Machine-learning estimates, not calculations

[estimated HSE06] α-Al2O3, Re substituting for Al next to Si substituting for Al (remark: shallow levels aren't counted): transition level above valence band (+4/+3) = 0.78 eV
[surrogate HSE06] ferroelectric orthorhombic HfO2, W substituting for Hf next to Mn at an interstitial site (remark: shallow levels aren't counted): transition level above valence band (+5/+4) = 1.81 eV
[ML-estimated HSE06] 3C-SiC (space group F-43m), Cl on C's site next to interstitial Na (remark: shallow levels aren't counted): transition level above valence band (+3/+2) = 1.04 eV
[ML-estimated HSE06] cubic BAs, Zr substituting for B next to Cl at an interstitial site (remark: shallow levels aren't counted): transition level above valence band (+2/+1) = 0.49 eV
[ML-HSE06] α-GaN, C substituting for N next to Ca substituting for Ga (remark: shallow levels aren't counted): transition level above valence band (0/-1) = 0.84 eV
[ML-predicted HSE06] ordered Hf0.5Zr0.5O2 (space group Pc), Al substituting for Hf next to Cd substituting for Zr, ordered mixed crystal (remark: shallow levels aren't counted): transition level above valence band (+1/0) = 0.57 eV
[surrogate HSE06] InGaZnO4 (space group P2/m), As substituting for Zn next to S substituting for O, ordered mixed crystal (remark: shallow levels aren't counted): transition level above valence band (+5/+3) = 0.33 eV
[ML-HSE06] BN (space group F-43m), Sn on B's site next to interstitial Co (remark: shallow levels aren't counted): transition level above valence band (+1/0) = 3.7 eV
[ML-estimated HSE06] C (space group Fd-3m), substitutional B atom next to vanadium at an interstitial site (remark: shallow levels aren't counted): transition level above valence band (0/-1) = 4.86 eV
[ML-HSE06] β-Ga2O3, Mo substituting for Ga next to Mo substituting for Ga (remark: shallow levels aren't counted): transition level above valence band (+3/+2) = 1.71 eV
[ML-estimated HSE06] alpha-quartz SiO2, Zn substituting for Si next to H at an interstitial site (remark: shallow levels aren't counted): transition level above valence band (0/-1) = 1.54 eV
[estimated HSE06] zinc-blende AlAs, C substituting for As next to W substituting for Al (remark: shallow levels aren't counted): transition level above valence band (+2/+1) = 0.67 eV
[estimated HSE06] wurtzite AlN, C substituting for N next to a N interstitial (remark: shallow levels aren't counted): transition level above valence band (+1/0) = 1.75 eV
[ML-estimated HSE06] 2H-WS2 (space group P63/mmc), Si on S's site next to interstitial F (remark: shallow levels aren't counted): transition level above valence band (-1/-2) = 1.43 eV
[estimated HSE06] zinc-blende GaP (space group F-43m), Be on Ga's site next to C on P's site (remark: shallow levels aren't counted): transition level above valence band (+1/0) = 0.04 eV
[ML-predicted HSE06] β-Si3N4 (space group P63/m), Be on Si's site next to interstitial vanadium (V, which isn't a vacancy) (remark: shallow levels aren't counted): transition level above valence band (0/-1) = 3.6 eV
[ML-estimated HSE06] hexagonal La2O3 (space group P-3m1), N on O's site next to N on O's site (remark: shallow levels aren't counted): transition level above valence band (+1/-2) = 2.76 eV
[estimated HSE06] c-Si, Cr at an interstitial site next to Cu at an interstitial site (remark: shallow levels aren't counted): transition level above valence band (+1/0) = 1.07 eV
[ML-HSE06] diamond-cubic Ge, Cl–vacancy pair (remark: shallow levels aren't counted): transition level above valence band (+1/0) = 0.13 eV
[ML-HSE06] zinc-blende GaAs (space group F-43m), F on As's site next to interstitial H (remark: shallow levels aren't counted): transition level above valence band (+1/-1) = 1.13 eV
[ML-estimated HSE06] zinc-blende ZnS, Fe substituting for Zn next to Ti substituting for Zn (remark: shallow levels aren't counted): transition level above valence band (0/-1) = 3.28 eV
[ML-estimated HSE06] rutile SnO2 (space group P4_2/mnm), In substituting for Sn next to Si substituting for Sn (remark: shallow levels aren't counted): transition level above valence band (+1/0) = 0.4 eV
[estimated HSE06] sinoite (Si2N2O), Hf substituting for Si next to Ta substituting for Si (remark: shallow levels aren't counted): transition level above valence band (0/-1) = 4.55 eV
[ML-estimated HSE06] zircon-type HfSiO4, hafnium–oxygen divacancy (remark: shallow levels aren't counted): transition level above valence band (0/-2) = 1.78 eV